Approximate values from a learned model for materials that may not exist (not first-principles results).

compound & space group & method & remark & highest-frequency Γ mode without LO–TO splitting [cm⁻¹] \\
\hline
Ag1 Au1 Cu2 Pd1 & C2/m & ML-r2SCAN & without LO-TO splitting & 213 \\
SiZr2O6 & Pnma & ML-HSE06 & without LO-TO splitting & 970 \\